Please note that all values here are machine-learned estimates of the indicated method's results, not actual calculations or measurements. Some random noise has been added.

The table lists the estimated HSE06 binding energy (cost of moving the two defects far apart, all species neutral) for a single Pt atom replacing Ge and substitutional Si side by side in Ge as 0.3 eV.
The table lists the estimated HSE06 binding energy (drop in energy from two distant neutral defects to one neutral pair) for the first-neighbour pair formed by Cd on the Zr sublattice and the W-on-Zr substitution in HfZrO4 (Pc) as 1.79 eV.
The table lists the estimated HSE06 binding energy (cost of moving the two defects far apart, all species neutral) for the Pt-on-Ge substitution paired with Nb at an interstitial site at nearest-neighbour distance in Ge as about 1.8 eV.
What does estimated HSE06 give for the binding energy of the added interstitial of the complex formed when the Ru_i defect joins a vacant site bordered by one Te in substitutional positions in Ge (remark: all defects neutral)? about 3.30 eV.
[estimated HSE06] The complex binding energy (sum of the two neutral formation energies minus that of the neutral pair) for Zn on the Mo sublattice and an extra Ti atom on the monolayer on neighbouring sites in monolayer MoSe2 is 4.20 eV.
